Compound & Space group & System & Functional & Remark & Result \\
\hline
LiTaO3(11-20)/CuAu(101) interface & - & - & ML-r2SCAN+rVV10 & this method failed a lab check & work of separation W_sep 1.15 J/m^2 \\
Rb2CdO2 & I4/mmm & (001)-oriented surface, from the bulk band edges & ML-HSE06 & - & ionisation energy 3.40 eV \\
film of tetragonal GeO2(100) on hexagonal GaN(11-20) & - & - & ML-r2SCAN+rVV10 with HSE06 band edges & - & band offset VBM(GeO2) − VBM(GaN) -1.66 eV \\
amorphous silicon tungsten tantalum oxynitride (Si0.69W0.16Ta0.15O0.937N0.865) & - & - & ML-r2SCAN+rVV10 & a learned potential made the glass & Young modulus 136 GPa \\
InPdAu & Pnma & (210)-oriented surface & ML-RPBE & - & DFT-RPBE OH adsorption energy 0.47 eV \\
2L-PI3 & - & - & ML-r2SCAN+rVV10 & this method failed a lab check & ideal work of separation 0.202 J/m^2 \\
Ba2ZnGa & Pm-3m & - & ML-r²SCAN & - & average linear thermal expansion coefficient at room temperature 21.6 ppm/°C \\
KCuTe2 & C2/m & (001)-oriented surface & ML-r2SCAN+rVV10 & - & work function 3.56 eV \\
Ca3MgIn8Bi5 & P4/mmm & - & ML-r2SCAN+rVV10 & - & ΔE_f -0.32 eV atom⁻¹ \\
MgScTa2Zr4 & P-3m1 & (11-20)-oriented surface & ML-RPBE & - & RPBE adsorption energy of N -2.76 eV \\
Al0.8125Ga0.1875P/AlAs on GaAs(001) & - & - & ML-HSE06+SOC & this method failed a lab check & band offset CBM(AlAs) − CBM(Al0.8125Ga0.1875P) 0.35 eV \\
amorphous Te60Si30Ge6La4 oxide & - & - & ML-r2SCAN+rVV10 & a learned potential made the glass & volumetric mass density 4.69 g/cc \\